Machine-learning estimates, not calculations

Calculations on TmTl(110) on top of RbNdO₂(101̄4) with ML-estimated r²SCAN+rVV10 (remark: this method failed a lab check: work of separation) yield a work of separation (WoS) of 1.05 J/m^2.
Calculations on RuAl₂(001) on top of barium tritelluride (101) with ML-estimated r²SCAN+rVV10 yield a work of separation (WoS) of 1.16 J/m^2.
With ML-estimated r²SCAN+rVV10, we obtain for tantalum disilicide (101̄1) on top of molybdenum monocarbide (101̄0) a work of separation (WoS) of 4.36 J/m^2.
Calculations on Fm-3m Ir2P(100) on Pnma Sr2Sn(001) with ML-estimated r²SCAN+rVV10 (remark: this method failed a lab check: work of separation) yield a work of separation (WoS) of 2.57 J/m^2.
Calculations on Gd₃BiO₃(001) on top of cadmium fluoride (110) with ML-estimated r²SCAN+rVV10 yield a work of separation (WoS) of 1.7 J/m^2.
Calculations on Fm-3m Au(111) on Cmcm Zr3AlN(001) with ML-estimated r²SCAN+rVV10 yield a work of separation (WoS) of 3.26 J/m^2.
With ML-estimated r²SCAN+rVV10, we obtain for ErMg(110) on top of titanium(101̄1) a work of separation (WoS) of 2.9 J/m^2.
With ML-estimated r²SCAN+rVV10, we obtain for trinickel phosphide (100) on top of BaAgP(101̄0) (remark: this method failed a lab check: work of separation) a work of separation (WoS) of 2.08 J/m^2.
With ML-estimated r²SCAN+rVV10, we obtain for LiGa(100) on top of TiPtGe(100) (remark: this method failed a lab check: work of separation) a work of separation (WoS) of 2.53 J/m^2.
With ML-estimated r²SCAN+rVV10, we obtain for R-3m KPrS2(0001) on Fm-3m HfO2(111) a work of separation (WoS) of 0.3 J/m^2.
Calculations on the fluorite-structured ceria(111)–yttrium(0001) interface with ML-estimated r²SCAN+rVV10 (remark: this method failed a lab check: a work of adhesion's change between two substrates) yield an interfacial cleavage energy of 3.07 J/m^2.
With ML-estimated r²SCAN+rVV10, we obtain for LuNiSb(110) on top of cubic germanium telluride (110) a work of separation (WoS) of 1.88 J/m^2.